formula & space group & method & result \\
\hline
Y₂In/InGaAs₂(001) stack & - & ML-r2SCAN & interface energy per unit area -1.77 J/m2 \\
HfMgGa₂₁Si₁₄Ni₂₈ & P6̄m2 & ML-r2SCAN & modulus of rigidity (G) 75 GPa \\
RuAs₂O₇ & P2₁/c & ML-r²SCAN+U+rVV10 & heat of formation -1.22 eV atom⁻¹ \\
Cs12LiAg5GdCu5Te24 & F222 & ML-r2SCAN & modulus of rigidity (G) 7.6 GPa \\